Surrogate-model predictions

InGaAs2 (P-4m2), Cr_int carrying total charge +2, ordered zinc-blende / estimated r2SCAN / migration barrier 0.6 eV
rutile GeO2 (P42/mnm), Cd on the Ge sublattice immediately neighbouring F on the O sublattice / ML-estimated HSE06 / pair binding energy (Cd_Ge(-2) + F_O(+1) → Cd_Ge–F_O(-1)) 1.37 eV
wurtzite BeO (P63mc), single H interstitial as a nearest neighbour of substitutional Ta on the Be site / estimated HSE06 (remark: shallow levels aren't counted) / transition level above valence band (0/-1) 8 eV
tetragonal SrTiO3, In_Ti-Mg_Sr complex / ML-HSE06 (remark: shallow levels aren't counted) / 0/-1 thermodynamic level below the CBM 2.93 eV
wurtzite ZnO, interstitial Cu beside a Re atom occupying a Zn site / ML-estimated HSE06 / binding energy when E_F lies at mid-gap -0.81 eV
α-Al2O3, As on O's site next to Ge on Al's site / estimated HSE06 (remark: shallow levels aren't counted) / (+4/+3) level measured from the valence band maximum 1.01 eV
In2O3, +1 state of Cl substituting O and migrating via a O vacancy, bixbyite / ML-estimated HSE06 / activation energy for migration 2.83 eV
diamond, single Cr interstitial adjacent to the C_i defect / ML-HSE06 / reaction energy gain for C_i(0) + Cr_i(+1) → C_i–Cr_i(+1) 4.43 eV
Si2N2O (Cmc21), complex of substitutional Sb on the Si sublattice and the Si vacancy / surrogate HSE06 / binding energy, neutral complex from neutral partners 3.82 eV
CdTe (F-43m), In_int carrying total charge +3, zinc-blende / estimated r2SCAN / migration barrier 1.1 eV
CaF2 (Fm-3m), S on F's site next to interstitial Cu / surrogate HSE06 (remark: shallow levels aren't counted) / +2/+1 ionization level above the VBM 3.32 eV
ZnS, interstitial Mo atoms in charge state +2, zinc-blende / ML-estimated r2SCAN / kinetic barrier to long-range diffusion 0.97 eV
monoclinic ZrO2 (P21/c), Be on Zr's site next to interstitial vanadium (V, which isn't a vacancy) / surrogate HSE06 / complex binding energy (energy released on pairing) for Fermi level at the host's own trapped hole's level 1.1 eV
Sc2O3, -5 state of vacancy-mediated Li_Sc (V_Sc partner), bixbyite / estimated r2SCAN / migration enthalpy 1.9 eV
polar orthorhombic HfO2, Mg replacing a Hf atom beside As at an O site / ML-predicted HSE06 (remark: shallow levels aren't counted) / position of the -2/-3 level above the VBM 3.16 eV
hexagonal La2O3, Sc at a site normally held by La as a nearest neighbour of one Si atom in place of a host La atom / ML-predicted HSE06 (remark: shallow levels aren't counted) / ε(+1/-1) above the valence band maximum 4.71 eV
InGaZnO4 (P2/m), Sr on Ga's site next to W on Ga's site, an ordered alloy / surrogate HSE06 / association energy for Sr_Ga(-1) + W_Ga(+3) → Sr_Ga–W_Ga(+2) 1.17 eV
Hf0.5Zr0.5O2 in hafnia's polar orthorhombic form, with Hf and Zr in alternate (001) planes, 1NN complex of Fe on the Hf sublattice with the Na-on-Zr substitution / estimated HSE06 / binding energy of the neutral pair 0.77 eV
4H-SiC, complex of F at a C site and an O_Si substitution / ML-estimated HSE06 (remark: shallow levels aren't counted) / location of ε(+3/+2) above the valence band edge 1.15 eV
wurtzite GaN, complex of the O_N substitutional defect and one Be atom in an interstitial position at nearest-neighbour separation / ML-HSE06 / energy released by the reaction O_N(+1) + Be_i(+2) + 2 e⁻ → O_N–Be_i(+1) 0.04 eV
bixbyite Y2O3, zinc atom occupying an yttrium site beside an iodine atom occupying an oxygen site / ML-estimated HSE06 / binding energy for I_O(-1) + Zn_Y(-1) → I_O–Zn_Y(-2) 1.67 eV
zinc-blende AlAs (F-43m), Br on As's site next to a vacancy of As / ML-predicted HSE06 (remark: shallow levels aren't counted) / ε(0/-1) above the valence band maximum 1.76 eV
diamond-cubic Ge, Bi on the Ge sublattice directly beside a single K interstitial / ML-predicted HSE06 / binding energy (positive if they attract) (between neutral defects) 0.02 eV
silicon, F at an interstitial site paired with a single Pd atom replacing Si at nearest-neighbour distance / ML-estimated HSE06 / pair binding energy at total charge +1 0.81 eV
low quartz (SiO2), Ag on Si's site next to B on Si's site / surrogate HSE06 / energy gain upon Ag_Si(+1) + B_Si(0) → Ag_Si–B_Si(+1) 1.37 eV
β-Si3N4 (P63/m), S_N-V_Si complex / ML-estimated HSE06 / binding energy associated with S_N(+1) + v_Si(0) + h⁺ → S_N–v_Si(+2) 3.64 eV
MgO (Fm-3m), complex of one Re atom in place of a host Mg atom and Cu at an interstitial site at nearest-neighbour separation / surrogate HSE06 / binding energy of the 0 complex 1.48 eV
β-Ga2O3, nearest-neighbour configuration of C on the O sublattice and substitutional Ag on the Ga site / ML-estimated HSE06 (remark: shallow levels aren't counted) / transition level above valence band (0/-1) 3.4 eV
zinc-blende GaAs, Te on As's site next to interstitial Li / estimated HSE06 / binding energy (attraction positive) for Te_As(+1) + Li_i(+1) → Te_As–Li_i(+2) -0.34 eV
zinc-blende SiGe (F-43m), B on Si's site next to Mg on Ge's site, an ordered alloy / estimated HSE06 (remark: shallow levels aren't counted) / 0/-1 charge-state transition energy above the VBM 0.17 eV
bulk 2H-WSe2, N at a site normally held by Se paired with the Re_W substitutional defect at nearest-neighbour distance / estimated HSE06 / binding energy (positive if they attract) (N_Se(-1) + Re_W(+1) → N_Se–Re_W(0)) 0.42 eV
wurtzite AlN, first-neighbour pair formed by one N atom in an interstitial position and Mg on the Al sublattice / ML-predicted HSE06 (remark: shallow levels aren't counted) / thermodynamic -1/-2 level above the valence band 3.46 eV